* Rb₈V₂HgSe₁₀ (No. 109): ML-r²SCAN+rVV10 shifted to the HSE06 gap efficiency of an ideal solar cell 0.5 μm thick by direct absorption 25 %
* CsNaNbCl₆ (No. 163): ML-r²SCAN+rVV10 electron mass (along c) 15 m_e